Q: What does ML-r2SCAN with HSE06's shift give for Si0.77Sr0.09Ge0.07Mg0.07O1.84 glass (remark: a learned potential made the glass; this method failed a lab check)?
A: The estimated band gap energy by the Tauc method is 6.13 eV.

Task: estimate the ML-r2SCAN with hybrid band edges result for the HfxGe1−xO2 (x = 0.7)–Ge interface (remark: a learned potential made the glass; this method failed a lab check).
Answer: ΔEc (barrier for electrons) 2.42 eV

Q: What does ML-DFT-HSE06 give for a Hf antisite on the O site (Hf_O) in HfSi2O6 (P42/mnm, #136) (remark: further charges may be stable)?
A: The acceptor level (0/-) above Ev is 4.78 eV.

Task: estimate the ML-DFT-r2SCAN result for Ca2Al2CuF14 (C2) (remark: without LO-TO splitting).
Answer: highest Γ-point phonon frequency 681 1/cm

Task: estimate the ML-DFT-HSE06 result for F incorporated on the S sublattice (F_S) in gallium(II) sulfide (P63/mmc, #194) (remark: further charges may be stable).
Answer: donor level (+/0) above Ev 1.25 eV

Q: What does ML-DFT-r2SCAN give for ZnTiAu6 intermetallic (Pmm2, #25)?
A: The shear modulus of elasticity is 34.3 GPa.

Q: What does ML-DFT-r2SCAN give for Zr2TiRe3Tc2W7 (P4mm, #99)?
A: The electrical resistivity at 300 K is 10.2 micro-ohm cm.

Q: What does ML-DFT-r2SCAN give for ZnMo intermetallic (Pmma, #51)?
A: The incompressibility is 179 GPa.

Q: What does ML-PBEsol + SOC give for Sr7V intermetallic (Fm-3m, #225)?
A: The electrical resistivity at 300 K is 55 micro-ohm cm.

Task: estimate the ML-r2SCAN, quasi-harmonic to first order result for Mg6GaNi2Sn4O2 (R-3m, #166).
Answer: average linear CTE at 300 K (r2SCAN) 17.3 10⁻⁶/K

Task: estimate the ML-r2SCAN+rVV10 result for Y2ZnBSbTe6Au (P-1, #2).
Answer: mh 0.86 m_e

Q: What does ML-DFT-r2SCAN give for U4Fe7Ga6 intermetallic (Im-3m, #229)?
A: The formation energy from the elements is -0.14 eV atom⁻¹.

Q: What does ML-RPBE give for the (001) face of Ta4Au3Fe intermetallic (Pmmm, #47)?
A: The ΔE_H (RPBE) is -0.25 eV.

Task: estimate the ML-DFT-HSE06 result for V on Sn's site in Ag2CdSnTe4 (I-42m) (remark: further charges may be stable).
Answer: donor level (+/0) above Ev 0.01 eV

Q: What does ML-DFT-r2SCAN give for In0.93Mg0.07O1.47 glass (remark: a learned potential made the glass)?
A: The εs is 15.7.

Task: estimate the ML-r2SCAN with HSE06's shift result for amorphous Mg68Ti32 oxide (remark: a learned potential made the glass; this method failed a lab check).
Answer: estimated band gap energy by the Tauc method 4.47 eV